# Properties predicted by machine learning for materials that may not exist

SrBiO<sub>2</sub>Br in Cmcm, orthorhombic, Pb replacing Bi; ML-r2SCAN with HSE06 band edges (remark: further charges may be stable); (0/−) acceptor level above the valence band 1.28 eV
BaZn2Si2S7 in Cmcm, Ba vacancy; ML-hybrid DFT (HSE06) (remark: further charges may be stable); (0/−) acceptor level above the valence band 0.78 eV
Al<sub>2</sub>Ge<sub>2</sub>O<sub>7</sub> in C2/c, monoclinic, Ti replacing Al; ML-hybrid DFT (HSE06) (remark: further charges may be stable); (0/−) acceptor level above the valence band 5.51 eV
HfO2 in Pca21, Nb on Hf's site; ML-DFT (r2SCAN) (remark: further charges may be stable); (0/−) acceptor level above the valence band 4.17 eV